crystal, theory, closest atomic contact across the interface [Å]
"NaCl-type NdSb(100)/HfO₂(001) (Pbca), fit 2", ML-r2SCAN+rVV10, 2.3
hexagonal Cr₂AlC(0001)/trigonal La₂O₃(0001), ML-r2SCAN+rVV10, 2.0